crystal & symmetry & theory & result \\
\hline
AgIrPd₆ & P-3m1 & ML-DFT-r2SCAN & plasma energy ħω_p 4.64 eV \\
Zn8Sb3Pd2Pb4Au6 & R-3 & ML-DFT-r2SCAN & plasma energy ħω_p 4.17 eV \\
Cu₂P₂Sc & P-3m1 & ML-DFT-r2SCAN & plasma energy ħω_p 4.61 eV \\
Er₅S₇ & P4mm & ML-r2SCAN+rVV10, from the Fermi surface & average unscreened plasma frequency 2.88 eV \\
Sr6AlNi3Ge6 & F-43m & ML-DFT-r2SCAN & plasma energy ħω_p 2.01 eV \\
Sr6ZnGa3 & P21/m & ML-DFT-r2SCAN & plasma energy ħω_p 1.48 eV \\
Al₅Co₂Dy₃Ga₁₂Sr₂ & P2/m & ML-DFT-r2SCAN & plasma energy ħω_p 3.19 eV \\
Ir₆MnTi₅ & Immm & ML-r2SCAN, from the Fermi surface & average unscreened plasma frequency 3.15 eV \\
Al₃Mn₂Mo₃ & Immm & ML-DFT-r2SCAN & plasma energy ħω_p 2.75 eV \\
Sc9ZnSnAu6 & C2/m & ML-DFT-r2SCAN & plasma energy ħω_p 2.76 eV \\
Cu₆Li₆Np₃Sb₄Te₁₄ & I4/mmm & ML-r2SCAN+rVV10 & plasma energy ħω_p 2.70 eV \\
Mg₅Ru₄Zr₃ & P4/mmm & ML-DFT-r2SCAN & plasma energy ħω_p 3.30 eV \\
Al₄Au₇Pd₃Sb₃Te₃ & P1 & ML-DFT-r2SCAN & plasma energy ħω_p 3.10 eV \\
CoIr₂Nb₄Si & R-3m & ML-DFT-r2SCAN & plasma energy ħω_p 2.97 eV \\
Ba₂PtTi₂ & P-3m1 & ML-r2SCAN, from the Fermi surface & average unscreened plasma frequency 2.17 eV \\
Ca4CuNi2Au & P21/m & ML-DFT-r2SCAN & plasma energy ħω_p 3.20 eV \\
Ba₂Ga₄PdRh₃ & P-4m2 & ML-DFT-r2SCAN & plasma energy ħω_p 3.58 eV \\
Co₅Rh & Amm2 & ML-DFT-r2SCAN & plasma energy ħω_p 5.79 eV \\
B₃Ir₃Pt & R-3 & ML-DFT-r2SCAN & plasma energy ħω_p 3.25 eV \\
ScGa2Cu3RhAu & P-62m & ML-DFT-r2SCAN & plasma energy ħω_p 4.67 eV \\
Ga₃InLa₄Y₂ & P-4m2 & ML-DFT-r2SCAN & plasma energy ħω_p 2.18 eV \\
GaSn₅Sr & I4 & ML-DFT-r2SCAN & plasma energy ħω_p 4.53 eV \\
Hf3V12Zn5Ru15 & P-42m & ML-DFT-r2SCAN & plasma energy ħω_p 2.55 eV \\
Co₂Hf₂Zr₃ & C2/m & ML-DFT-r2SCAN & plasma energy ħω_p 2.59 eV \\
Ba₂Ga₂MgSr & P-3m1 & ML-DFT-r2SCAN & plasma energy ħω_p 2.33 eV \\
ScRhRuZn & C2/m & ML-DFT-r2SCAN & plasma energy ħω_p 4.06 eV \\
BiNiPt & P-3m1 & ML-r2SCAN+rVV10 & plasma energy ħω_p 4.73 eV \\
Mn₃P₈Y₄ & I-42m & ML-r2SCAN+rVV10 & plasma energy ħω_p 3.19 eV \\
Ca₂Zn₅ & C2/c & ML-DFT-r2SCAN & plasma energy ħω_p 4.01 eV \\
Ag₂Mg₃Zr & P4/mmm & ML-DFT-r2SCAN & plasma energy ħω_p 4.70 eV \\
Mn₂SbTi₈ & C2/m & ML-DFT-r2SCAN & plasma energy ħω_p 1.61 eV \\
Y2Co2Sn & Cmmm & ML-DFT-r2SCAN & plasma energy ħω_p 3.34 eV \\